Task: estimate the ML-r²SCAN result for ZrTi₃Si₂As₂ (space group No. 156).
Answer: free-carrier plasma frequency 2.77 eV

Q: What does ML-r²SCAN give for Pd2Cu5Ge (space group Pbam)?
A: The free-carrier plasma frequency is 5.18 eV.

Q: What does ML-r²SCAN give for Ca₆MgGa intermetallic (space group No. 139)?
A: The free-carrier plasma frequency is 3.59 eV.

Q: What does ML-r²SCAN give for Nb₃As₂S₂ (space group No. 194)?
A: The free-carrier plasma frequency is 2.30 eV.

Task: estimate the ML-r²SCAN result for Zr2CrAg (space group P4mm).
Answer: free-carrier plasma frequency 3.35 eV

Task: estimate the ML-r²SCAN result for zinc palladium phosphide (ZnPd₄P₂) (space group No. 156).
Answer: free-carrier plasma frequency 4.05 eV

Task: estimate the ML-r²SCAN result for HfPdZnAl intermetallic (space group No. 216).
Answer: free-carrier plasma frequency 5.55 eV

Task: estimate the ML-r²SCAN result for titanium lanthanum silicide (Ti₂LaSi) (space group No. 123).
Answer: free-carrier plasma frequency 2.87 eV